Estimated by a model fitted to DFT

{"compound": "Pm3̄m TiRu(111)/Pm3̄m LaCd(111) interface", "method": "ML-r2SCAN+rVV10", "work of separation [J/m²]": 3.28}
{"compound": "P4/mmm MnPt(110) on P21/c Bi2O3(010)", "method": "ML-r2SCAN+rVV10", "remark": "this method failed a lab check: work of separation", "work of separation [J/m²]": 1.26}
{"compound": "R3̄m BaNiF₆(101̄0)/P2₁ HfZrO₄(001) [ferroelectric hafnia (100)] interface", "method": "ML-r2SCAN+rVV10", "work of separation [J/m²]": 1.24}
{"compound": "P4/mbm Hf3Ge2(110) on Cmcm BaPd(111)", "method": "ML-r2SCAN+rVV10", "work of separation [J/m²]": 2.37}
{"compound": "Pm3̄m ThRh₃(110)/Fd3̄m Lu₂Ti₂O₇(110) interface", "method": "ML-r2SCAN+rVV10", "remark": "this method failed a lab check: work of separation", "work of separation [J/m²]": 1.62}
{"compound": "Ta(110) on WSi2(110) (molybdenum disilicide structure)", "method": "ML-r2SCAN+rVV10", "remark": "this method has passed no lab check, and failed one on pairs that react", "work of separation [J/m²]": 4.96}
{"compound": "Pm3̄m TiRe(100)/R3̄m RbTbSe₂(0001) interface", "method": "ML-r2SCAN+rVV10", "remark": "this method failed a lab check: work of separation", "work of separation [J/m²]": 0.62}
{"compound": "P6₃/mmc Ti₂GaN(0001)/P4/mmm TlAlF₄(001) interface", "method": "ML-r2SCAN+rVV10", "remark": "this method failed a lab check: work of separation", "work of separation [J/m²]": 0.43}
{"compound": "I4/mmm TiGa₃(001)/Immm CsS(010) interface", "method": "ML-r2SCAN+rVV10", "remark": "this method failed a lab check: work of separation", "work of separation [J/m²]": 1.01}
{"compound": "Pnma TcP₃(100)/P6₃mc ZnO(101̄0) interface", "method": "ML-r2SCAN+rVV10", "work of separation [J/m²]": 1.47}
{"compound": "Pt(111) on AlF3(11−20) (rhombohedral trifluoride structure)", "method": "ML-r2SCAN+rVV10", "remark": "this method failed a lab check: a work of adhesion's change between two substrates", "work of separation [J/m²]": 0.32}
{"compound": "Fe(110) on Nb2C(0001) (anti-CdI2 structure)", "method": "ML-r2SCAN+rVV10", "remark": "this method has passed no lab check, and failed one on pairs that react", "work of separation [J/m²]": 5.06}
{"compound": "Pm-3m Cu3Au(111) on Pnma Cr3C(010)", "method": "ML-r2SCAN+rVV10", "work of separation [J/m²]": 4.27}
{"compound": "P4/mbm Nb₃B₂(100)/P4̄m2 InGaSb₂(100) [zincblende (110)] interface", "method": "ML-r2SCAN+rVV10", "remark": "this method failed a lab check: work of separation", "work of separation [J/m²]": 2.62}
{"compound": "C2/c Pd5B2(100) on P63/mmc Zr(10-10)", "method": "ML-r2SCAN+rVV10", "work of separation [J/m²]": 4.6}
{"compound": "Cmcm ScSi(010) on P21/m TaSe3(10-2)", "method": "ML-r2SCAN+rVV10", "work of separation [J/m²]": 1.64}
{"compound": "N-terminated Ti₃AlN(001) covered by Ce(001)", "method": "ML-r2SCAN+rVV10", "remark": "this method has passed no lab check, and failed one on pairs that react", "work of separation [J/m²]": 2.32}
{"compound": "C2/c LaNbO4(110) on Pnna BiTaO4(110)", "method": "ML-r2SCAN+rVV10", "work of separation [J/m²]": 1.31}
{"compound": "Pm3̄m NiAl(110)/I4̄2d SiO₂(001) interface", "method": "ML-r2SCAN+rVV10", "remark": "this method failed a lab check: work of separation", "work of separation [J/m²]": 1.85}
{"compound": "Pm3̄m LaPb₃(110)/P3̄m1 Ti₂O(101̄0) interface", "method": "ML-r2SCAN+rVV10", "work of separation [J/m²]": 2.92}
{"compound": "P-3m1 SiTe2(10-10) on P63/mmc Nb2GaC(0001)", "method": "ML-r2SCAN+rVV10", "work of separation [J/m²]": 3.02}
{"compound": "Pnma TiSi(210)/Im3̄m Nb(100) interface", "method": "ML-r2SCAN+rVV10", "work of separation [J/m²]": 3.48}
{"compound": "I41/a SrZnF4(001) on R-3m NaTmS2(10-14)", "method": "ML-r2SCAN+rVV10", "work of separation [J/m²]": 1.05}
{"compound": "I4/m Ti₅Se₄(110)/Pm3̄m TbMg(100) interface", "method": "ML-r2SCAN+rVV10", "work of separation [J/m²]": 2}
{"compound": "P6₃/mmc Pt₂Si₃(0001)/Pm3̄m MgAu(111) interface", "method": "ML-r2SCAN+rVV10", "work of separation [J/m²]": 2.06}
{"compound": "MoN(101̄0) covered by K(110)", "method": "ML-r2SCAN+rVV10", "remark": "this method has passed no lab check, and failed one on pairs that react", "work of separation [J/m²]": 1.04}
{"compound": "P6₃/mmc Ti₂AlN(0001)/Fd3̄m PrMg₂(111) interface", "method": "ML-r2SCAN+rVV10", "work of separation [J/m²]": 2.71}
{"compound": "Pnnm CuSe2(101) on Pa-3 PdSb2(110)", "method": "ML-r2SCAN+rVV10", "work of separation [J/m²]": 1.1}
{"compound": "C2/m CuAl(001)/Pnma CaZrO₃(001) interface", "method": "ML-r2SCAN+rVV10", "remark": "this method failed a lab check: work of separation", "work of separation [J/m²]": 1.43}
{"compound": "P6₃/mmc MoSe₂(0001)/Pnma LaFeO₃(110) interface", "method": "ML-r2SCAN+rVV10", "work of separation [J/m²]": 0.36}
{"compound": "Pbam Ru5Si3(100) on I4/mmm TiAl3(001)", "method": "ML-r2SCAN+rVV10", "work of separation [J/m²]": 4.55}
{"compound": "P63/mmc VP(10-10) on P4/nmm LaCuOS(001)", "method": "ML-r2SCAN+rVV10", "remark": "this method failed a lab check: work of separation", "work of separation [J/m²]": 1.35}